# Properties predicted by machine learning for possibly hypothetical materials

crystal & method & volumetric mass density [g cm⁻³] \\
\hline
melt-quenched amorphous silicon scandium yttrium oxide (Si$_{0.65}$Sc$_{0.19}$Y$_{0.16}$O$_{1.825}$) & an ML model of a learned potential & 2.95 \\
melt-quenched amorphous Si$_{18.9}$Ti$_{18.1}$O$_{40.9}$N$_{22}$ & an ML model of a learned potential & 3.40 \\
amorphous As32Si21Se37Te10 & an ML model of a learned potential & 3.78 \\
melt-quenched amorphous magnesium tantalum aluminum silicon oxide (Mg$_{0.39}$Ta$_{0.3}$Al$_{0.24}$Si$_{0.07}$O$_{1.64}$) & an ML model of a learned potential & 4.93 \\